Within ML-r²SCAN, Ca2Ir3In (R-3m) is found to have a plasma energy ħω_p of 3.4 eV. Within ML-r²SCAN, AgPd5Sc2 (Pbam) is found to have a plasma energy ħω_p of 3.8 eV. Within ML-r²SCAN, BiIn12Yb3P2 (Cmm2) is found to have a plasma energy ħω_p of 2.9 eV. Within ML-r²SCAN, Pt21Pd9IrTi9 (P4/mmm) is found to have a plasma energy ħω_p of 2.8 eV. Within ML-r²SCAN, Au3Ba (R-3m) is found to have a plasma energy ħω_p of 4.1 eV. Within ML-r²SCAN, V7Ca3Ge4 (P-1) is found to have a plasma energy ħω_p of 1.5 eV. Within ML-r²SCAN, Co6Fe2V4Al5Nb3 (I4/mmm) is found to have a plasma energy ħω_p of 2.6 eV. Within ML-r²SCAN, Bi3Ni4 (C2/c) is found to have a plasma energy ħω_p of 3.6 eV. Within ML-r²SCAN, Ba2AuZn (Amm2) is found to have a plasma energy ħω_p of 3.3 eV. Ti8RhZn3 (P4/mmm) was studied in ML-r²SCAN, where its plasma energy ħω_p equals 3.0 eV. Zr6NiZn2 (P-62m) was studied in ML-r²SCAN, where its plasma energy ħω_p equals 3.2 eV. Within ML-r²SCAN, AlRh5Sn2 (I4/mmm) is found to have a plasma energy ħω_p of 3.2 eV. Within ML-r²SCAN, TiV2Fe (F-43m) is found to have a plasma energy ħω_p of 4.4 eV. HfZr2Zn3 (P4/mmm) was studied in ML-r²SCAN, where its plasma energy ħω_p equals 2.0 eV. Within ML-r²SCAN, Hf8MnFe5SiNi3 (Immm) is found to have a plasma energy ħω_p of 2.7 eV. Within ML-r²SCAN, MgNiAs (P4/nmm) is found to have a plasma energy ħω_p of 4.1 eV. PtPd3Sr12 (Amm2) was studied in ML-r2SCAN+rVV10, where its plasma energy ħω_p equals 2.0 eV. Within ML-r²SCAN, Au7Pd3Ag5CuAl2 (Cm) is found to have a plasma energy ħω_p of 6.1 eV. Within ML-r2SCAN+rVV10, from the Fermi surface, Os2PbO6 (R-3m) is found to have a mean free-carrier plasma frequency ω_pl of 1.9 eV. Co2Zn3Al8La (Immm) was studied in ML-r²SCAN, where its plasma energy ħω_p equals 3.5 eV. Within ML-r²SCAN, Zr4C3 (I4132) is found to have a plasma energy ħω_p of 2.3 eV. Within ML-r²SCAN, Rh2TaTi (P4/mmm) is found to have a plasma energy ħω_p of 5.5 eV. Zn2Sr3 (Immm) was studied in ML-r²SCAN, where its plasma energy ħω_p equals 3.2 eV. Cr6V5Nb (P-4m2) was studied in ML-r²SCAN, where its plasma energy ħω_p equals 5.2 eV.